Estimates for ideal, clean interfaces

Formula, Theory, Remark, Result
P6_3mc MoN(11-20) on a P-4m2 AlGaAs2(100) [zincblende (110)] substrate, estimated r2SCAN+rVV10, this method failed a lab check: work of separation, ideal work of separation (W_sep) 1.8 J/m^2
P-6m2 TaN(10-10) on an I4/mmm TiGa3(112) substrate, estimated r2SCAN+rVV10, -, ideal work of separation (W_sep) 1.7 J/m^2
Fm-3m Cu(100) on an I-42m Cu2HgSiTe4(110) substrate, estimated r2SCAN+rVV10, this method failed a lab check: work of separation, ideal work of separation (W_sep) 1.5 J/m^2
P6/mmm YSi2(10-11) on a Pnma Ni2Si(100) substrate, estimated r2SCAN+rVV10, -, ideal work of separation (W_sep) 3 J/m^2
Pm-3m YAg(111) on a P4_2/mnm FeGa3(111) substrate, estimated r2SCAN+rVV10, this method failed a lab check: work of separation, ideal work of separation (W_sep) 2.7 J/m^2
Pm-3m PrB6(111) on Pm-3m SrTl(110), estimated r2SCAN+rVV10, -, ideal work of separation (W_sep) 1.2 J/m^2
Pnma Pt3Ge2(001) on P4/nmm NdSF(001), estimated r2SCAN+rVV10, this method failed a lab check: work of separation, ideal work of separation (W_sep) 0.8 J/m^2
P6/mmm LaCu2(0001) on a P-31c Ti3O(0001) substrate, estimated r2SCAN+rVV10, -, ideal work of separation (W_sep) 3.6 J/m^2
film of CuZn(110) on TaC(001), estimated r2SCAN+rVV10, "this method has passed no lab check, and failed one on pairs that react", separation work 2 J/m^2
Pm-3m CoGa(110) on a Pnma Ni2Si(001) substrate, estimated r2SCAN+rVV10, -, ideal work of separation (W_sep) 3.1 J/m^2
R-3m KLaTe2(10-14) on Pnnm InS(010), estimated r2SCAN+rVV10, -, ideal work of separation (W_sep) 0.6 J/m^2
I4/mcm Zr2Si(101) on a P6/mmm LaZn5(10-10) substrate, estimated r2SCAN+rVV10, -, ideal work of separation (W_sep) 2.9 J/m^2
P6_3/mmc La(0001) on a P2_1/c La2SiO5(10-1) substrate, estimated r2SCAN+rVV10, this method failed a lab check: work of separation, ideal work of separation (W_sep) 1.1 J/m^2
Pmc2_1 AlGaN2(100) [wurtzite (11-20)] on a Fm-3m ZrO2(110) substrate, estimated r2SCAN+rVV10, -, ideal work of separation (W_sep) 2 J/m^2
Pnma BaCeO3(010) on an I4/mmm Ba3In2O6(001) substrate, estimated r2SCAN+rVV10, -, ideal work of separation (W_sep) 2 J/m^2
Cmcm ZrTe5(010) on a P-62m CaAgP(10-10) substrate, estimated r2SCAN+rVV10, this method failed a lab check: work of separation, ideal work of separation (W_sep) 0.8 J/m^2